Approximate values from a learned model for possibly hypothetical materials (not first-principles results):

RuCoZn3O6 (C2/c), for T = 300 K by ML-r2SCAN+U → τ_median of heat-conducting phonons 20 ps
Sn3Bi2SrO10 (P21/m), for T = 300 K by ML-r2SCAN → τ_median of heat-conducting phonons 11 ps
BiSeBr (P-1), for T = 300 K by ML-r2SCAN+rVV10 → τ_median of heat-conducting phonons 11 ps
AlCoNi2O4 (P-3m1), for T = 300 K by ML-r2SCAN+U → τ_median of heat-conducting phonons 20 ps
ZnMnPrO5 (P-1), for T = 300 K by ML-r2SCAN+U → τ_median of heat-conducting phonons 11 ps
Li4MgGe2S7 (Cc), at 300 K by ML-r2SCAN → τ_median of heat-conducting phonons 25 ps
C19H11NO2RuS (P-1), at 300 K by ML-r2SCAN → τ_median of heat-conducting phonons 6 ps
beta-NiC2O4, for T = 300 K by ML-r2SCAN+U → τ_median of heat-conducting phonons 6 ps